Ca3SnSe4 (calcium tin selenide) (No. 123)
functional: ML-r²SCAN+rVV10
energy spacing of the two uppermost valence bands: 2.05 eV